Surrogate-model predictions

ML-r²SCAN+rVV10 gives LaPb$_{3}$ (110) grown on Mo$_{3}$Si (110) an interface separation energy of 2.99 J m⁻².

ML-r²SCAN+rVV10 predicts that AlB$_{2}$ (10$\bar{1}$2) grown on ScGe (111) has an interface separation energy of 2.02 J m⁻².

ML-r²SCAN+rVV10 gives BaSnO$_{3}$ (110) grown on TiS$_{3}$ (001) an interface separation energy of 0.42 J m⁻².

ML-r²SCAN+rVV10 gives CuZn (110)/LiCl (001) (remark: this method failed a lab check: a work of adhesion's change between two substrates) a work of interfacial separation per unit area of 0.32 J m⁻².

ML-r²SCAN+rVV10 gives Ra (110) grown on t-ZrO$_{2}$ (001) (remark: this method failed a lab check: work of separation) an interface separation energy of 0.94 J m⁻².

ML-r²SCAN+rVV10 gives Ti$_{2}$Se (010) grown on TmMg (110) an interface separation energy of 2.51 J m⁻².

ML-r²SCAN+rVV10 gives ZrSiS (001) grown on Cu$_{6}$Sn$_{5}$ (001) an interface separation energy of 0.88 J m⁻².

ML-r²SCAN+rVV10 predicts that Rh (110) grown on AlF$_{3}$ (01$\bar{1}$2) (remark: this method failed a lab check: work of separation) has an interface separation energy of 0.44 J m⁻².

ML-r²SCAN+rVV10 predicts that V (111) grown on PdHg (101) has an interface separation energy of 3.27 J m⁻².

ML-r²SCAN+rVV10 gives NiB (111) grown on tetragonal MoO$_{2}$ (100) an interface separation energy of 1.01 J m⁻².

ML-r²SCAN+rVV10 predicts that Fm-3m TiN(100) on Fm-3m Au(111) has an interface separation energy of 1.56 J m⁻².

ML-r²SCAN+rVV10 predicts that Al (100) grown on SrS$_{2}$ (001) (remark: this method failed a lab check: work of separation) has an interface separation energy of 1.63 J m⁻².

ML-r²SCAN+rVV10 gives Ag$_{2}$SO$_{4}$ (011) grown on Bi$_{2}$Al$_{4}$O$_{9}$ (100) an interface separation energy of 0.96 J m⁻².

ML-r²SCAN+rVV10 predicts that Cu$_{3}$Al (100) grown on ZnSiO$_{3}$ (110) (remark: this method failed a lab check: work of separation) has an interface separation energy of 1.32 J m⁻².

ML-r²SCAN+rVV10 predicts that BaS$_{3}$ (100) grown on Se (10$\bar{1}$0) has an interface separation energy of 0.32 J m⁻².

ML-r²SCAN+rVV10 gives PdGa (110) grown on MgWO$_{4}$ (010) (remark: this method failed a lab check: work of separation) an interface separation energy of 0.61 J m⁻².